Values estimated by a neural network for materials that may not exist (not simulated directly)

Calculations on Ta<sub>2</sub>CrRa<sub>3</sub>O<sub>9</sub> (C2/m, #12) with ML-r2SCAN+U yield a m<sub>h</sub>* of 5.2 m₀. Calculations on Tb3Si6Ge10Bi5O44 (I-43m) with ML-r2SCAN yield a m<sub>h</sub>* of 6.5 m₀. Calculations on Hg<sub>3</sub>ZrSe<sub>2</sub>F<sub>6</sub> (C2/m, #12) with ML-r2SCAN+rVV10 yield a m<sub>h</sub>* of 1.79 m₀. Calculations on La3ScPdSeO10 (C2/c) with ML-r2SCAN yield a m<sub>h</sub>* of 6.0 m₀. Calculations on Si(H<sub>2</sub>SbSe<sub>4</sub>)(SbSe<sub>4</sub>)·2H<sub>2</sub>O (P2<sub>1</sub>, #4) with ML-r2SCAN+rVV10 yield a m<sub>h</sub>* of 2.33 m₀. With ML-r2SCAN+rVV10, we obtain for RbNa2Sn2Br7 (Imm2) a m<sub>h</sub>* of 0.219 m₀. Calculations on GaAg<sub>2</sub>KF<sub>6</sub> (P2<sub>1</sub>/c, #14) with ML-r2SCAN yield a m<sub>h</sub>* of 19.3 m₀. With ML-r2SCAN+rVV10, we obtain for ReRb<sub>2</sub>I<sub>2</sub>Br<sub>4</sub> (I4/m, #87) a m<sub>h</sub>* of 1.95 m₀. Calculations on CrAlSc<sub>2</sub>O<sub>6</sub> (R3, #146) with ML-r2SCAN+U yield a m<sub>h</sub>* of 8.8 m₀. Calculations on KSO2N (Pmmn) with ML-r2SCAN+rVV10 yield a m<sub>h</sub>* of 3.7 m₀. Calculations on C<sub>4</sub>H<sub>9</sub>B<sub>5</sub>La<sub>2</sub>O<sub>15</sub> (Cc, #9) with ML-r2SCAN+rVV10 yield a m<sub>h</sub>* of 12.5 m₀. Calculations on CaB<sub>2</sub>S<sub>4</sub> (Cc, #9) with ML-r2SCAN yield a m<sub>h</sub>* of 1.87 m₀. Calculations on C<sub>15</sub>H<sub>9</sub>Br<sub>3</sub>Hf<sub>2</sub>Se<sub>4</sub>S (P-1, #2) with ML-r2SCAN+rVV10 yield a m<sub>h</sub>* of 4.5 m₀. Calculations on PbCaS<sub>2</sub> (P4/mmm, #123) with ML-HSE06 with spin-orbit coupling where it matters, averaged at 300 K yield a HSE06 mean hole effective mass m<sub>h</sub>* of 0.129 m₀. Calculations on SnAl<sub>2</sub>S<sub>4</sub> (P4<sub>3</sub>2<sub>1</sub>2, #96) with ML-r2SCAN+rVV10 yield a m<sub>h</sub>* of 1.34 m₀. Calculations on Sn<sub>2</sub>S<sub>3</sub>O<sub>12</sub> (P-1, #2) with ML-r2SCAN yield a m<sub>h</sub>* of 5.8 m₀. Calculations on Pb<sub>3</sub>O<sub>5</sub>Se (Cmc2<sub>1</sub>, #36) with ML-r2SCAN+rVV10 yield a m<sub>h</sub>* of 2.63 m₀. Calculations on BiGaSe3 (Pnma) with ML-r2SCAN+rVV10 yield a m<sub>h</sub>* of 1.16 m₀. Calculations on Sr2Ca2ZrTiO8 (P21) with ML-r2SCAN yield a m<sub>h</sub>* of 3.6 m₀. With ML-r2SCAN+rVV10, we obtain for AlMg<sub>4</sub>LaLiP<sub>5</sub> (C2, #5) a m<sub>h</sub>* of 0.82 m₀. With ML-r2SCAN, without spin-orbit coupling, averaged at 300 K, over all directions, we obtain for CaBaNI (R-3m, #166) an average effective mass of holes of 5.6 m₀. Calculations on GaCa<sub>2</sub>AsAt<sub>3</sub> (R3, #146) with ML-r2SCAN+rVV10 yield a m<sub>h</sub>* of 1.81 m₀. With ML-r2SCAN+U, we obtain for Mo<sub>2</sub>CoMgP<sub>2</sub>O<sub>12</sub> (P4/mmm, #123) a m<sub>h</sub>* of 5.1 m₀. With ML-r2SCAN+rVV10, we obtain for Rb<sub>5</sub>CuSe<sub>4</sub>S<sub>4</sub> (P-42m, #111) a m<sub>h</sub>* of 3.6 m₀. Calculations on AgSbC<sub>4</sub>Zr<sub>4</sub>O<sub>12</sub>F<sub>12</sub> (C2/c, #15) with ML-r2SCAN+rVV10 yield a m<sub>h</sub>* of 25.1 m₀. With ML-r2SCAN, we obtain for Mg<sub>5</sub>SiO<sub>12</sub>P<sub>2</sub> (P2<sub>1</sub>2<sub>1</sub>2<sub>1</sub>, #19) a m<sub>h</sub>* of 20.1 m₀. With ML-r2SCAN+U, we obtain for BaSrLaBiO6 (P-1) a m<sub>h</sub>* of 3.8 m₀. Calculations on Sn<sub>15</sub>HfO<sub>32</sub> (Fmmm, #69) with ML-r2SCAN yield a m<sub>h</sub>* of 1.99 m₀. Calculations on C<sub>12</sub>H<sub>9</sub>NO<sub>3</sub>S<sub>2</sub> (Cm, #8) with ML-r2SCAN+rVV10 yield a m<sub>h</sub>* of 7.1 m₀. With ML-r2SCAN+U+rVV10, we obtain for MnRb<sub>3</sub>Br<sub>5</sub> (I4/mcm, #140) a m<sub>h</sub>* of 5.3 m₀. Calculations on Cs2HgBr3Cl (Immm) with ML-r2SCAN+rVV10 yield a m<sub>h</sub>* of 0.77 m₀. With ML-r2SCAN, we obtain for KDyOTe (Pcca, #54) a m<sub>h</sub>* of 0.61 m₀.